compound & space group & functional & Abbe no. \\
\hline
GaF$_3$ (gallium(III) fluoride) & Cmc2$_1$ & ML-r²SCAN shifted to the HSE06 gap & 93 \\
CaCo$_2$Ge$_4$O$_{12}$ & Cmm2 & ML-r²SCAN+U shifted to the HSE06 gap & 21.8 \\
PmTiSbO$_6$ & P312 & ML-r²SCAN shifted to the HSE06 gap & 32.2 \\
Na2KTlBr4 & Cmcm & ML-r²SCAN shifted to the HSE06 gap with spin–orbit coupling & 21.3 \\
YbSbO$_4$ & C2/m & ML-r²SCAN+U shifted to the HSE06 gap & 53.1 \\
Ba$_3$In$_2$O$_5$F$_2$ & Cc & ML-r²SCAN shifted to the HSE06 gap & 29.6 \\
La$_2$AsPO$_8$ & P1 & ML-r²SCAN+U shifted to the HSE06 gap & 54.3 \\
CaMgO$_2$ (calcium magnesium dioxide) & P$\bar{1}$ & ML-r²SCAN shifted to the HSE06 gap & 45.9 \\